Learned estimates of DFT results

Calculations on rhombohedral ScS(0001) covered by cubic CaTe(100) with ML-r2SCAN+rVV10 yield a minimum interfacial distance of 2.90 angstrom.

With ML-DD-r2SCANH, we obtain for Rb4 S5 W1 in P21, no. 4 an excess of the smallest direct bandgap over the fundamental bandgap at the DD-r2SCANH level of 0.025 eV.